Machine-learning estimates, not calculations

With ML-predicted HSE06, we obtain for Sn on W's site next to Sn on W's site in 2H-WS2 (P63/mmc) a binding energy E_b (isolated defects minus complex) for Sn(W) (q = -2) + Sn(W) (q = -1) → (Sn(W)-Sn(W)) (q = -3) of -0.78 eV.
Calculations on phosphorus at the silicon position complexed with iron at an interstitial site in hafnium silicate (I41/amd, #141) with estimated HSE06 yield a binding energy E_b (isolated defects minus complex) for P(Si) (q = +1) + Fe(i) (q = +1) → (P(Si)-Fe(i)) (q = +2) of -0.28 eV.